formula	symmetry	system	method	remark	result
La2Sc2Pb2O(001)	#139	-	ML-RPBE	-	E_ads(H) from RPBE 0.01 eV
RbZn2(BO3)Cl2	#155	substitutional lithium on the zinc site	ML-HSE06	further charges may be stable	trap level E_t − E_v (0/-1) 0.86 eV
BaCaAlTaO6(01-15)	#146	-	ML-r2SCAN	-	surface energy σ 1.30 J/m^2
MoSi2(110)/ML Bi2Se3 junction	-	-	ML-r²SCAN+rVV10 with HSE06 band edges	this method failed a lab check	φ_Bn -0.78 eV